Neural-network predictions for possibly hypothetical materials (not simulated directly)

We ran ML-DFT (r2SCAN) on YAu on AlGaAs2(110) and found that its interfacial energy is -0.29 J/m².

When a ScGa3/GaSb (110) Schottky contact is calculated with ML-DFT (r2SCAN), the interfacial energy is 0.64 J/m².

We ran ML-DFT (r2SCAN) on LaS on ZnSe(110) and found that its interfacial energy is -0.38 J/m².

When an YTe/In2AsP (001) Schottky contact is calculated with ML-DFT (r2SCAN), the interfacial energy is -0.39 J/m².

When LaNi3 on Si(111) is calculated with ML-DFT (r2SCAN), the interfacial energy is -1.07 J/m².

We ran ML-DFT (r2SCAN) on a Mo/BP (001) Schottky contact and found that its interfacial energy is 1.55 J/m².

We ran ML-DFT (r2SCAN) on a LaC2/AlGaN2 (0001) Schottky contact and found that its interfacial energy is 0.65 J/m².

When PdSb on AlGaSb2(001) is calculated with ML-DFT (r2SCAN), the interfacial energy is 0.48 J/m².

When CoSi2 on β-Ga2O3(001) is calculated with ML-DFT (r2SCAN), the interfacial energy is 1.38 J/m².

We ran ML-DFT (r2SCAN) on a HfGa3/BAs (110) Schottky contact and found that its interfacial energy is 1.22 J/m².

We ran ML-DFT (r2SCAN) on a ZrGa2/Si (111) Schottky contact and found that its interfacial energy is 0.78 J/m².

We ran ML-DFT (r2SCAN) on Ta5Si3 on InAlAs2(001) and found that its interfacial energy is 1.28 J/m².

We ran ML-DFT (r2SCAN) on an AuSn/Si (100) Schottky contact and found that its interfacial energy is 0.73 J/m².

When Y2Au on InP(001) is calculated with ML-DFT (r2SCAN), the interfacial energy is -1.67 J/m².

We ran ML-DFT (r2SCAN) on a Pt2Te3/SiGe (100) Schottky contact and found that its interfacial energy is 0.33 J/m².

When a Nb3Ir/SiGe (100) Schottky contact is calculated with ML-DFT (r2SCAN), the interfacial energy is 0.60 J/m².